1L GeS/Ru(10-11) by ML-r²SCAN+rVV10 with HSE06 band edges (remark: this method failed a lab check) => electron barrier 0.79 eV
monolayer HfS2 on In(101) by ML-r²SCAN+rVV10 with HSE06 band edges (remark: this method failed a lab check) => electron barrier 0.24 eV
1L phosphorene/Nb2CS2 by ML-r²SCAN+rVV10 with HSE06 band edges (remark: this method failed a lab check) => electron barrier 1.31 eV
1L BiOCl/VSe2 by ML-r²SCAN+rVV10 with HSE06 band edges (remark: this method failed a lab check) => electron barrier 0.55 eV
1L HfSe2/Ir(100) by ML-r²SCAN+rVV10 with HSE06 band edges (remark: this method failed a lab check) => electron barrier 0.46 eV
1L SnS2/Ag(100) by ML-r²SCAN+rVV10 with HSE06 band edges (remark: this method failed a lab check) => electron barrier 0.15 eV
1L MoTe2/Ti3C2Cl2 by ML-r²SCAN+rVV10 with HSE06 band edges (remark: this method failed a lab check) => electron barrier 0.88 eV
1L phosphorene/NbS2 by ML-r²SCAN+rVV10 with HSE06 band edges (remark: this method failed a lab check) => electron barrier 1.34 eV
1L MoS2/Td-WTe2 by ML-r²SCAN+rVV10 with HSE06 band edges (remark: this method failed a lab check) => electron barrier 0.52 eV
monolayer TiS3 on Nb2CS2 by ML-r²SCAN+rVV10 with HSE06 band edges (remark: this method failed a lab check) => electron barrier 0.84 eV
1L PtTe2/ZrN(100) by ML-r²SCAN+rVV10 with HSE06 band edges (remark: this method failed a lab check) => electron barrier 0.60 eV
1L TiS3/Bi(0001) by ML-r²SCAN+rVV10 with HSE06 band edges (remark: this method failed a lab check) => electron barrier 0.24 eV
1L Sb2Te3/Rh(100) by ML-r²SCAN+rVV10 with HSE06 band edges (remark: this method failed a lab check) => electron barrier -0.12 eV
1L WSSe (Se side down)/HfN(100) by ML-r²SCAN+rVV10 with HSE06 band edges (remark: this method failed a lab check) => electron barrier 0.36 eV
monolayer BiOI on TiSe2 by ML-r²SCAN+rVV10 with HSE06 band edges (remark: this method failed a lab check) => electron barrier 0.63 eV
1L PtTe2/Td-WTe2 by ML-r²SCAN+rVV10 with HSE06 band edges (remark: this method failed a lab check) => electron barrier 0.82 eV
1L MoSi2N4/ZrN(100) by ML-r²SCAN+rVV10 with HSE06 band edges (remark: this method failed a lab check) => electron barrier -0.14 eV
1L antimonene/Re(0001) by ML-r²SCAN+rVV10 with HSE06 band edges (remark: this method failed a lab check) => electron barrier 0.76 eV
1L h-BN/Sb(01-12) by ML-r²SCAN+rVV10 with HSE06 band edges (remark: this method failed a lab check) => electron barrier 3.00 eV
monolayer MoSSe (Se side down) on ZrC(100) by ML-r²SCAN+rVV10 with HSE06 band edges (remark: this method failed a lab check) => electron barrier 0.47 eV
1L Sb2Te3/TaN(110) by ML-r²SCAN+rVV10 with HSE06 band edges (remark: this method failed a lab check) => electron barrier -0.16 eV
1L α-In2Se3 (octahedral In down)/Ti(10-11) by ML-r²SCAN+rVV10 with HSE06 band edges (remark: this method failed a lab check) => electron barrier 0.14 eV
monolayer WS2 on Td-MoTe2 by ML-r²SCAN+rVV10 with HSE06 band edges (remark: this method failed a lab check) => electron barrier 0.95 eV
monolayer GaSe on NbC(100) by ML-r²SCAN+rVV10 with HSE06 band edges (remark: this method failed a lab check) => electron barrier 0.38 eV